{"compound": "amorphous Ti0.6Si0.4O2/monolayer WSe2 heterojunction", "method": "ML-r²SCAN with hybrid band edges", "remark": "a learned potential made the glass; this method failed a lab check", "conduction-band offset ΔE_c (barrier for electrons) [eV]": 0.2}
{"compound": "amorphous Lu0.8Si0.2O1.6/GaN heterojunction", "method": "ML-r²SCAN with hybrid band edges", "remark": "a learned potential made the glass; this method failed a lab check", "conduction-band offset ΔE_c (barrier for electrons) [eV]": 2.0}
{"compound": "amorphous Al0.5Ge0.5O0.7N0.7/4H-SiC heterojunction", "method": "ML-r²SCAN with hybrid band edges", "remark": "a learned potential made the glass; this method failed a lab check", "conduction-band offset ΔE_c (barrier for electrons) [eV]": 0.0}
{"compound": "amorphous Nb0.6La0.4O2.1/Si heterojunction", "method": "ML-r²SCAN with hybrid band edges", "remark": "a learned potential made the glass; this method failed a lab check", "conduction-band offset ΔE_c (barrier for electrons) [eV]": 0.8}
{"compound": "amorphous Y0.7La0.3O1.5 on 4H-SiC", "method": "ML-r²SCAN with hybrid band edges", "remark": "a learned potential made the glass; this method failed a lab check", "conduction-band offset ΔE_c (barrier for electrons) [eV]": -0.1}
{"compound": "amorphous NbO1.52N0.65/GaN heterojunction", "method": "ML-r²SCAN with hybrid band edges", "remark": "a learned potential made the glass; this method failed a lab check", "conduction-band offset ΔE_c (barrier for electrons) [eV]": 0.2}
{"compound": "amorphous Pr0.6In0.4O1.5/4H-SiC heterojunction", "method": "ML-r²SCAN with hybrid band edges", "remark": "a learned potential made the glass; this method failed a lab check; 4f levels left out", "conduction-band offset ΔE_c (barrier for electrons) [eV]": -1.1}
{"compound": "amorphous Nb0.6Hf0.4O2.3/4H-SiC heterojunction", "method": "ML-r²SCAN with hybrid band edges", "remark": "a learned potential made the glass; this method failed a lab check", "conduction-band offset ΔE_c (barrier for electrons) [eV]": 0.0}
{"compound": "amorphous Al0.6Ta0.4O1.9 on monolayer MoSe2", "method": "ML-r²SCAN with hybrid band edges", "remark": "a learned potential made the glass; this method failed a lab check", "conduction-band offset ΔE_c (barrier for electrons) [eV]": 1.3}
{"compound": "amorphous La0.6Tb0.4O1.5 on Si", "method": "ML-r²SCAN with hybrid band edges", "remark": "a learned potential made the glass; this method failed a lab check; 4f levels left out", "conduction-band offset ΔE_c (barrier for electrons) [eV]": 1.7}
{"compound": "amorphous Ti0.8Ga0.2O1.9/4H-SiC heterojunction", "method": "ML-r²SCAN with hybrid band edges", "remark": "a learned potential made the glass; this method failed a lab check", "conduction-band offset ΔE_c (barrier for electrons) [eV]": -0.2}
{"compound": "amorphous La0.6As0.4O1.9 on 4H-SiC", "method": "ML-r²SCAN with hybrid band edges", "remark": "a learned potential made the glass; this method failed a lab check", "conduction-band offset ΔE_c (barrier for electrons) [eV]": 0.8}